# Surrogate-model predictions for possibly hypothetical materials (not simulated directly)

formula & symmetry & case & functional & remark & transition level above valence band (+1/0) [eV] \\
\hline
orthorhombic Ag$_{2}$GeO$_{3}$ & P2$_{1}$2$_{1}$2$_{1}$ & F$_{O}$ defect & ML-HSE06 & further charges may be stable & 1.2 \\
orthorhombic Ca$_{2}$CdO$_{3}$ & Cmc2$_{1}$ & Cd$_{i}$ defect & ML-r2SCAN with HSE06 band edges & further charges may be stable & 2.8 \\
monoclinic ordered In$_{1.75}$Ga$_{0.25}$O$_{3}$ & C2/c & Nb$_{In}$ defect & ML-HSE06 & further charges may be stable & 2.8 \\
cubic BaTe & Fm$\bar{3}$m & V$_{Te}$ defect & ML-HSE06 & further charges may be stable & 2.2 \\